These calculated values have been blurred a little, so none is exact

{"compound": "silicon", "system": "As on Si's site next to a vacancy of Si", "method": "approximate HSE06", "transition level above valence band (+1/0) [eV]": 0.77}
{"compound": "3C-SiC", "system": "B_Si-B_Si complex", "method": "approximate HSE06", "transition level above valence band (0/-1) [eV]": 0.44}